# Approximate values from a learned model for real and hypothetical materials (not simulated directly)

We ran ML-DFT (r2SCAN) on amorphous ZnO-SiO2-BaO (38 mol% SiO2 and 8 mol% BaO, balance ZnO) (remark: a learned potential made the glass) and found that its zero-frequency dielectric constant is 9.0. We ran ML-DFT (r2SCAN) on amorphous S43Ge36Te21 (remark: a learned potential made the glass) and found that its zero-frequency dielectric constant is 12.2. When amorphous ZnO-Al2O3-SiO2 (35.5 mol% SiO2 and 18.3 mol% Al2O3, balance ZnO) is calculated with ML-DFT (r2SCAN) (remark: a learned potential made the glass), the zero-frequency dielectric constant is 8.1. We ran ML-DFT (r2SCAN) on amorphous Si57Ba29Hf14 oxynitride with 6% N (remark: a learned potential made the glass) and found that its zero-frequency dielectric constant is 9.4. We ran ML-DFT (r2SCAN) on amorphous B2O3-SiO2-ZrO2 (38.9 mol% B2O3 and 9.7 mol% ZrO2, balance SiO2) (remark: a learned potential made the glass) and found that its zero-frequency dielectric constant is 4.18. We ran ML-DFT (r2SCAN) on amorphous Si40P27Li26Ba7 oxide (remark: a learned potential made the glass) and found that its zero-frequency dielectric constant is 5.69. When amorphous SnO2-TiO2-SiO2 (28 mol% TiO2 and 4 mol% SiO2, balance SnO2) is calculated with ML-DFT (r2SCAN) (remark: a learned potential made the glass), the zero-frequency dielectric constant is 16.3. When amorphous Ba29Sb45As26 is calculated with ML-DFT (r2SCAN) (remark: a learned potential made the glass), the zero-frequency dielectric constant is 25.5. When amorphous Na2O-doped SiO2 (10.5 mol% Na2O) is calculated with ML-DFT (r2SCAN) (remark: a learned potential made the glass), the zero-frequency dielectric constant is 4.77. When amorphous GeO2/ZnO-doped SnO2 (14 mol% GeO2 and 7 mol% ZnO) is calculated with ML-DFT (r2SCAN) (remark: a learned potential made the glass), the zero-frequency dielectric constant is 14.0. When amorphous Te71Si20As9 is calculated with ML-DFT (r2SCAN) (remark: a learned potential made the glass), the zero-frequency dielectric constant is 17.6. When amorphous Si81Zr15Hf4 oxynitride with 50% N is calculated with ML-DFT (r2SCAN) (remark: a learned potential made the glass), the zero-frequency dielectric constant is 8.9. When amorphous Al2O3-SiO2-B2O3-P2O5 (14.8 mol% SiO2, 7.4 mol% B2O3 and 5.6 mol% P2O5, balance Al2O3) is calculated with ML-DFT (r2SCAN) (remark: a learned potential made the glass), the zero-frequency dielectric constant is 7.26. When amorphous Bi47Nb46Ti7 oxide is calculated with ML-DFT (r2SCAN) (remark: a learned potential made the glass), the zero-frequency dielectric constant is 28.4. When amorphous ZrO2-doped MgO (19 mol% ZrO2) is calculated with ML-DFT (r2SCAN) (remark: a learned potential made the glass), the zero-frequency dielectric constant is 13.3. We ran ML-DFT (r2SCAN) on amorphous C38Si36H26 at 2.109 g/cm³ (remark: a learned potential made the glass) and found that its zero-frequency dielectric constant is 7.5.